Estimates, from a fitted model

# ML-estimated Poisson's ratio σ; ML-estimated bulk modulus K [gigapascals]
F-43m Ge0.1Si0.9C1.017B0.019 is 0.17 212
Ti3Si0.4Sn0.6C2 is 0.20 170
Si0.6Ge0.4C1.017B0.015 is 0.16 208
GeC0.9661Te0.0508B0.015 is 0.18 153
MoNbTi is 0.36 179
Bi3.12Te1.94S0.88Se0.06 is 0.28 39.9
rhombohedral BiSb (bismuth antimonide) (R3m, No. 160) is 0.29 37.1
Er0.7Yb0.3 is 0.22 26.2